Rough figures, taken from calculations and perturbed at random

compound, system, theory, "+4/+2 level, VBM-referenced [eV]"
polar orthorhombic HfO2, N on the O site beside a F_O substitution, approximate HSE06, 1.02